Machine-learning estimates, not calculations

compound, space group, case, functional, binding energy for E_F pinned at mid-gap [eV]
o-HfO2, Pca21, In on Hf's site next to Sc on Hf's site, ML-HSE06, -0.14